Estimated by a model fitted to DFT

estimated DFT (r2SCAN) gives Alᵢ diffusion in HfO₂ (space group P2₁/c) (monoclinic, singly negative) a migration barrier of 2.24 eV.